Q: What does ML-r²SCAN give for CaTaAlO5 in Fd-3m?
A: The IR intensity summed over all modes is 8902 km/mol.

Q: What does ML-r²SCAN give for Ta<sub>4</sub>W<sub>7</sub>O<sub>31</sub> in Cm?
A: The IR intensity summed over all modes is 48618 km/mol.